ML-r2SCAN meta-GGA predicts that Ca4Al6In4CoPt [P2/m, #10] has a plasma frequency ω_p of 3.69 eV. ML-r²SCAN+rVV10 with HSE06 band edges predicts that the Ni(111)/rock salt-structured KBr(110) interface has a Schottky barrier Φ_n of 2.10 eV. ML-r²SCAN with HSE06's shift gives Mg40.1Ta7.1O42.8N10 glass (remark: a learned potential made the glass; this method failed a lab check) a predicted Tauc gap energy E_T of 4.00 eV. ML-r2SCAN meta-GGA predicts that Ba14Sr5La2Al14O43 [I4/mmm, #139] has a predicted energy gap of 3.40 eV. ML-r²SCAN+rVV10 predicts that (Sn0.65Zr0.35)O2 glass (remark: a learned potential made the glass) has a modulus of elasticity of 131 GPa. ML-r²SCAN+rVV10 predicts that BN(0001) [P6_3/mmc] grown on SnTe(100) [Fm-3m] (remark: this method failed a lab check) has a work of separation of 0.32 J/m². ML-HSE06+SOC gives InP/GaAs0.0625Sb0.9375 on InAs0.125P0.875(001) (remark: this method failed a lab check) a conduction band offset E_c(GaAs0.0625Sb0.9375) − E_c(InP) of 0.50 eV. ML-HSE06 hybrid DFT predicts that an antimony monovacancy in CdSbAsGe [Cc, #9] (remark: further charges may be stable) has a (+/0) level relative to the valence band maximum of 0.16 eV. ML-r2SCAN meta-GGA predicts that Pt7Au2 [P-31m, #162] has a direction-averaged coefficient of linear thermal expansion (CLTE) at 300 K of 10.9 ppm/K. ML-HSE06+SOC predicts that a ZnO/In0.25Ga0.75N heterostructure (substrate: AlN(0001)) (remark: this method failed a lab check) has a valence band offset E_v(ZnO) − E_v(In0.25Ga0.75N) of -0.21 eV. ML-HSE06+SOC gives AlAs0.8125P0.1875/In0.25Al0.5625Ga0.1875As0.75P0.25 on GaAs(001) (remark: this method failed a lab check) a conduction band offset E_c(In0.25Al0.5625Ga0.1875As0.75P0.25) − E_c(AlAs0.8125P0.1875) of 0.23 eV. ML-r2SCAN meta-GGA gives Zr3N2 [R-3m, #166] a plasma frequency ω_p of 3.27 eV.